Machine-learning estimates, not calculations

YCu₅ (112̄1) on RuB₂ (001) / surrogate r2SCAN+rVV10 / work of separation: 4 J/m²